Estimates for ideal, clean interfaces

Task: estimate the ML-predicted r2SCAN+rVV10 result for Pd(100) with an YbHg(111) overlayer.
Answer: ideal work of separation 3.4 J/m²

Task: estimate the ML-predicted r2SCAN+rVV10 result for SrF2(111) with a Dy2O3(110) overlayer.
Answer: ideal work of separation 1 J/m²

Q: What does ML-predicted r2SCAN+rVV10 give for LiGa(110) with a Dy(10-10) overlayer?
A: The ideal work of separation is 1.8 J/m².

Q: What does ML-predicted r2SCAN+rVV10 give for CuInSe2(103) with a TaS2(0001) overlayer (remark: this method failed a lab check: work of separation)?
A: The ideal work of separation is 0.4 J/m².

Task: estimate the ML-predicted r2SCAN+rVV10 result for Si3Ge(110) [diamond structure (100)] with a La2BiO2(103) overlayer (remark: this method failed a lab check: work of separation).
Answer: ideal work of separation 1.4 J/m²

Q: What does ML-predicted r2SCAN+rVV10 give for tetragonal ZrO2(100) with a HfMo2(110) overlayer (remark: this method failed a lab check: work of separation)?
A: The ideal work of separation is 2.8 J/m².

Q: What does ML-predicted r2SCAN+rVV10 give for CdF2(111) with a PbSe(111) overlayer?
A: The ideal work of separation is 0.4 J/m².

Q: What does ML-predicted r2SCAN+rVV10 give for CoPt(100) with a NbAs(103) overlayer?
A: The ideal work of separation is 3 J/m².